Machine-learning estimates, not calculations

{"formula": "monoclinic ZrO2", "case": "complex of Lu substituting for Zr and an extra, interstitial N atom", "xc": "estimated HSE06", "binding energy of the pair in charge state 0 [eV]": 0.49}
{"formula": "diamond-cubic Ge", "case": "bismuth on the germanium site next to substitutional oxygen on the germanium sublattice", "xc": "ML-estimated HSE06", "remark": "shallow levels aren't counted", "E_C − ε(+1/0) [eV]": 0.26}